Surrogate-model predictions

When cubic AuZn(111) on hexagonal titanium(10-11) is calculated with surrogate r2SCAN+rVV10, the work of separation is 3.64 J/m².